Q: What does ML-DFT (r2SCAN) give for Ca2MgO9Te3 [#4]?
A: The electron effective mass m* is 2.76 m_e.

Task: estimate the ML-DFT (r2SCAN) result for a (10-10) slab of As3Li5MgZn [#186].
Answer: E_vac − E_VBM 3.32 eV

Q: What does ML-DFT (r2SCAN) give for the (100) surface of BaGe2 [I41/amd]?
A: The work function is 3.10 eV.

Q: What does ML-DFT (r2SCAN) give for a dilute Se solute in Ti [P63/mmc]?
A: The heat of solution with respect to the pure elemental solute is -1.10 eV.

Q: What does ML-DFT (r2SCAN) give for a (100) slab of Cu4DyMn [#216]?
A: The γ_surf is 1.56 J m⁻².

Q: What does ML-r2SCAN+rVV10 with HSE06 band edges give for the ScPt(110) [Pm-3m]/CuBSe2(101) [I-42d] interface (remark: this method failed a lab check)?
A: The electron Schottky barrier is 1.46 eV.

Task: estimate the ML-r2SCAN+rVV10 result for AlN(10-10) [P63mc] on top of Ti2AlN(0001) [P63/mmc] (remark: this method failed a lab check).
Answer: interface separation energy 3.55 J m⁻²

Q: What does ML-DFT (r2SCAN) give for a-SiO2/a-HfO2 (Sr oxide layer, 10.9×10¹⁴ cations cm⁻²) (remark: a learned potential made the glass; this method failed a lab check; the HfO2 is largely crystalline)?
A: The shift in threshold voltage is -1.148 V.

Q: What does ML-DFT (r2SCAN) give for a CaPb3/β-Ga2O3(001) stack?
A: The areal energy density of the interface is -0.93 J m⁻².

Q: What does ML-DFT (r2SCAN) give for the (001) surface of Si [P43212] (from the bulk band edges)?
A: The E_vac − E_VBM is 5.13 eV.

Task: estimate the ML model of a dielectric-dependent hybrid + spin-orbit coupling result for the junction between BaHfxTi1−xO3 (x = 0.25) and KTaO3 on a (001) LaGaO3 substrate (remark: this method failed a lab check).
Answer: electron barrier from the first layer into the second layer 0.12 eV

Q: What does ML-DFT (r2SCAN) give for the (100) surface of Ba3CaCu [Pm-3m]?
A: The work function is 2.45 eV.

Task: estimate the ML-hybrid DFT (HSE06) result for CuGa2O2SSiSn [#12].
Answer: ion-clamped dielectric constant 7.70

Q: What does ML-hybrid DFT (HSE06) give for a (100) slab of In3SbSe3 [#6] (from the bulk band edges)?
A: The E_vac − E_VBM is 5.43 eV.

Q: What does ML-DFT (r2SCAN) give for a (010) slab of Ga3Ge9MgSn2 [#41]?
A: The work function is 4.49 eV.

Task: estimate the ML-hybrid DFT (HSE06) result for a Cr-on-Nb substitution in As7Nb3O18 [#1] (remark: further charges may be stable).
Answer: (+/0) thermodynamic transition level above the valence band edge 0.39 eV

Q: What does ML-DFT (r2SCAN) give for a-SiO2/a-HfO2 (oxide layer: 75% Y + 25% Ag) (remark: a learned potential made the glass; this method failed a lab check; the HfO2 is largely crystalline)?
A: The shift in threshold voltage is -0.705 V.

Task: estimate the ML-DFT (r2SCAN) result for InMn8Nb3 [#8].
Answer: predicted E_g 0.00 eV

Task: estimate the ML-r2SCAN+rVV10 result for AuCoCuSe3 [#29].
Answer: bulk modulus B 73 GPa

Task: estimate the ML-r2SCAN with hybrid band edges result for amorphous La0.7Sc0.3O1.5 on 3C-SiC (remark: a learned potential made the glass; this method failed a lab check).
Answer: ΔE_c (insulator minus the semiconductor) 2.91 eV

Q: What does ML-DFT (r2SCAN) give for a (0001) slab of Nb3Rh2Se2 [#164]?
A: The γ_surf is 0.07 J m⁻².

Q: What does ML-r2SCAN+rVV10 give for monolayer SnO on Ti3C2Cl2?
A: The energy per unit area to separate the interface into unrelaxed slabs is 0.19 J m⁻².

Task: estimate the ML-r2SCAN+rVV10 result for Fr2Be3S4 [Ibam].
Answer: predicted E_g 3.60 eV

Q: What does ML-DFT (r2SCAN) give for amorphous AlPOx (Al:P = 63:37) (remark: a learned potential made the glass)?
A: The dielectric constant κ (static) is 5.82.